Surrogate-model predictions

1. YZn(111) on a Cr$_2$O$_3$(0001) substrate: surrogate r2SCAN+rVV10 (remark: this method failed a lab check: work of separation) W$_{sep}$ 4.16 J/m²
2. TbHg(111) on a NbAs$_2$(10$\bar{1}$) substrate: surrogate r2SCAN+rVV10 W$_{sep}$ 2.56 J/m²
3. TaIrTe$_4$(001) on a FeAl$_6$(111) substrate: surrogate r2SCAN+rVV10 W$_{sep}$ 0.61 J/m²
4. ScB$_{12}$(100) on a CoSn$_2$(101) substrate: surrogate r2SCAN+rVV10 W$_{sep}$ 1.87 J/m²